Estimates from a network trained on simulations for real and hypothetical materials (not simulated directly):

crystal  symmetry  system  functional  remark  result
RbCuTe3  P2_1/c, no. 14  P atom occupying a Rb lattice site  an ML model of the study of a defect (r2SCAN+rVV10, against HSE06's band edges)  further charges may be stable  formation energy of the defect with the Fermi level at mid-gap, under growth conditions that favour it 1.49 eV
amorphous silicon lanthanum oxynitride (Si0.88La0.12O1.663N0.185)  -  -  ML-r2SCAN+rVV10  a learned potential made the glass  formation energy per atom (E_form) -2.84 eV per atom
C16H19NO  P-1  -  ML-r2SCAN+rVV10  -  modulus of rigidity 5.3 GPa
trigonal Mg3Sb2(0001) with a hexagonal PbI2(0001) [4H polytype] overlayer  -  -  ML-r2SCAN+rVV10 with HSE06 band edges  -  valence band offset Ev(PbI2) − Ev(Mg3Sb2) -2.86 eV
B3 BeTe(100) with a monoclinic SrBiO3(011) overlayer  -  -  ML-r2SCAN+rVV10 with HSE06 band edges  -  valence band offset Ev(SrBiO3) − Ev(BeTe) -0.69 eV
VIrAs  Pnma  neutral Ir vacancy, Ir-rich  ML-DFT (r2SCAN)  -  ΔEf 1.23 eV
TiSb on top of InP(100)  -  -  ML-DFT (r2SCAN)  -  interfacial energy γ 0.25 J/m2
ScNb2Mn3  P4/mmm, no. 123  -  ML-DFT (r2SCAN)  -  estimated E_gap 0.00 eV